Estimated by a model fitted to DFT

1. tetragonal TiAlN2(001) [rock salt (100)]/orthorhombic Ir3Si4(100) interface: ML-r2SCAN+rVV10 ideal work of separation (W_sep) 2.5 J m-2
2. hexagonal Sc5Si3(0001)/trigonal Nd2O2S(0001) interface: ML-r2SCAN+rVV10 (remark: this method failed a lab check: work of separation) ideal work of separation (W_sep) 1.6 J m-2
3. hexagonal Nb2GaC(0001)/fcc Rh(100) interface: ML-r2SCAN+rVV10 ideal work of separation (W_sep) 6.3 J m-2
4. Cmce CoGe2(201) on P-31m BaSb2O6(10-11): ML-r2SCAN+rVV10 (remark: this method failed a lab check: work of separation) ideal work of separation (W_sep) 1.2 J m-2
5. I41md NbAs(001) on Pnma IrGe(001): ML-r2SCAN+rVV10 ideal work of separation (W_sep) 4.1 J m-2
6. CuAu(101) in contact with GaPO4(01−12) (berlinite type): ML-r2SCAN+rVV10 (remark: this method failed a lab check: a work of adhesion's change between two substrates) separation work 0.8 J m-2
7. Cu(001) in contact with TiO2(001) (anatase structure): ML-r2SCAN+rVV10 (remark: this method failed a lab check: a work of adhesion's change between two substrates) separation work 1.1 J m-2
8. tetragonal MnPd(101)/D022 NbGa3(112) interface: ML-r2SCAN+rVV10 ideal work of separation (W_sep) 3 J m-2